None of the values below was calculated or measured; each is a machine-learned estimate of what the named method would yield. Some random noise has been added.

The ML-HSE06 defect-defect binding energy for the nearest-neighbour pair of one Ni atom in place of a host Ge atom and La at a site normally held by Ge in SiGe, ordered as zinc blende (the real alloy is random) (remark: all defects neutral) is about 1.5 eV.
Here the neutral-state binding energy for a single Na atom replacing Si directly beside Na on the Ge sublattice in SiGe is given by ML-HSE06 as 2.2 eV.
Result for a defect pair in SiGe (F-43m) with one Sc atom in an interstitial position next to a single Au atom replacing Si (remark: all defects neutral), ML-HSE06 level, defect-pair binding energy: 2.3 eV.
Evaluating the sequential binding energy (energy with which the preformed neutral cluster holds one further neutral interstitial) for Si containing interstitial Cu attached to a vacancy with four Zn on neighbouring lattice sites with ML-HSE06 gives 1.49 eV.
When the Ga2SV complex in Si is treated with ML-HSE06, the total complex binding energy (summed formation energies of the neutral constituents minus that of the neutral cluster) is 5.61 eV.
Question: For a dopant-vacancy complex of composition BiB3V in silicon, what is the total binding energy (energy released on assembling the neutral cluster from isolated neutral defects) in ML-HSE06? Answer: 4.4 eV.
The ML-HSE06 number for the total binding energy of a dopant-vacancy complex of composition Mg3SV in Si (Fd-3m) (remark: all defects neutral) is 6.73 eV.
If you need the incremental interstitial binding energy for an interstitial C atom held at a cluster of three Al substituted next to a vacancy in Si (remark: all defects neutral), ML-HSE06 gives about 5.1 eV.
Next is one Cd atom in place of a host Ge atom next to the B_i defect in Ge (remark: all defects neutral), where ML-HSE06 puts the defect-pair binding energy at 1.51 eV.
ML-HSE06 | interstitial Na immediately neighbouring substitutional Ag in germanium | complex binding energy (sum of the two neutral formation energies minus that of the neutral pair) | about 1.4 eV
